Learned estimates of DFT results (not first-principles results):

Formula; Space group; Theory; Imaginary permittivity ε″ at 633 nm
orthorhombic Sr₃Ir₄As₄; No. 71; ML-r²SCAN; 15.5